Surrogate-model predictions

| Formula | Space group | Case | Functional | Remark | (-/0) level relative to the valence band maximum [eV] |
|---|---|---|---|---|---|
| o-HfO2 | Pca21, No. 29 | (Li(Hf) + La(Hf)) complex | ML-HSE06 | shallow levels aren't counted | 1.13 |